# Output of a DFT surrogate for known or invented materials

compound	symmetry	method	result
Cu3ScO6	P-3m1	ML-r²SCAN	hole effective mass mp* 2.70 m₀
Na2GeTe3	Cmc21	ML-r2SCAN and r2SCAN+rVV10	low-frequency dielectric constant 9.3
PrIrTe	F-43m	ML-r²SCAN	shear modulus μ 38.7 GPa
Na2Np2Pb3Se2Br10	R-3m	ML-HSE	estimated band gap 2.63 eV